Every entry in this file is a machine-learned estimate of what the listed functional would return, not a calculated or measured result. Some random noise has been added.

If you need the dopant segregation energy for the hydrogen interstitial where TaGe2 meets Si(100) (remark: an idealized interface), surrogate r²SCAN gives -0.72 eV.
With the surrogate HSE functional, the pairing energy (neutral defects, energy released on pairing) for a pair made of a Sc-for-Sn substitution and a W interstitial defect (Sc_Sn–W_i) in α-SnO (P4/nmm, no. 129) works out to -0.34 eV.
The surrogate HSE result for the E_bind (neutral pair from neutral constituents, energy released on pairing) of strontium substituting for silicon adjacent to an interstitial tungsten atom (Sr_Si–W_i) in zincblende SiGe (F-43m, #216, an ordered alloy) is 2.4 eV.
Applied to the N_Si substitutional defect at the junction of LaIr2 (relaxed from COD 2310884) and SiGe(100) (remark: an idealized interface), surrogate r²SCAN gives the segregation energy as -3.1 eV.
Using surrogate r2SCAN+rVV10, we find that the interfacial work of separation (both surfaces relaxed, impurity retained by the one that binds it more strongly) for C49-type TiSi2(010) covered first with nitrogen at an areal density of 6.2 nm^-2 and then with Al3Sc(111) (remark: this method has passed no lab check, and failed one on pairs that react) is 1.8 J/m2.
In surrogate HSE, the Eb (isolated defects minus complex) for neutral pair from neutral constituents associated with the O_i-F_S complex in zinc blende ZnS is 3.7 eV.
For LaOBr(001) coated with Cd(0001), with 7.0 atoms/nm² of boron at the boundary (remark: this method failed a lab check: a work of adhesion's change between two substrates), we find the surrogate r2SCAN+rVV10 relaxed adhesion energy (work per area to split the interface, minimized over which surface keeps the impurity) to be 0.25 J/m2.
In this work, the relaxed adhesion energy (work per area to split the interface, minimized over which surface keeps the impurity) for Ru(0001) on quartz-type GeO2(0001) with 1.3e15 chlorine atoms per square centimetre trapped beneath the film (remark: not checked against measurements) at the surrogate r²SCAN level is about 0.1 J/m2.
Turning to an interface between Bi and Ge(111) containing an extra hydrogen atom between lattice sites (remark: an idealized interface), the surrogate r²SCAN energy of segregation (dopant at the optimal interface site minus dopant in the semiconductor) amounts to -0.90 eV.
Estimated pairing energy (neutral defects, positive means attraction) for Ca on Ge's site next to interstitial Zn in diamond-cubic Ge (Fd-3m) (surrogate HSE): 2.31 eV.
In the surrogate r2SCAN+rVV10 description of the interface between Rh(111) and α-cristobalite-type SiO2(101) containing oxygen at 13.5 atoms per nm² (remark: this method failed a lab check: a work of adhesion's change between two substrates), the relaxed separation work (lower of the values for leaving the impurity on the film or on the substrate) is 0.49 J/m2.
The value we adopt for the surrogate HSE neutral-state binding energy of ML WSe2 with platinum on the W sublattice sitting right next to an extra scandium atom on the monolayer is 4.2 eV.
The table lists the surrogate r²SCAN relaxed work of adhesion for the Cu(001)/ZrC(110) stack with 0.46 ML of oxygen between the layers (remark: not checked against measurements) as 1.7 J/m2.
The value we adopt for the surrogate HSE complex binding energy for neutral pair from neutral constituents (> 0 is attractive) of an interstitial Au atom neighboring W at the Si position (Au_i–W_Si) in zincblende SiGe (No. 216, an ordered alloy) is about 2.7 eV.
